Estimates, from a fitted model

For each compound: ML-estimated formation enthalpy [eV/atom]; ML-estimated volume modulus [GPa]
Pr$_{2}$SrMnS$_{5}$ | -2.06 63
TmO | -3.13 152
NaPLi2 | -0.69 31.8
Na3Si2 [P42/mnm] | -0.10 26.8
bismuth selenochloride | -0.67 30.0
Mn5ZrGe12 | -0.20 113
HoIn$_{5}$Co$_{2}$ | -0.28 90
CoZr$_{6}$ [I4/mcm, #140] | -0.18 94
scandium bromide | -1.99 15.5
Y$_{2}$Nb$_{3}$Si$_{4}$ | -0.84 138
C3Rh4 | 0.08 238
F6K2Cu | -2.20 25.0
YGe$_{2}$ | -0.66 76
K$_{2}$GeCl$_{6}$ | -1.63 14.6
Ce$_{5}$Pt$_{3}$ | -0.95 63
CdN$_{6}$ | 0.57 27.5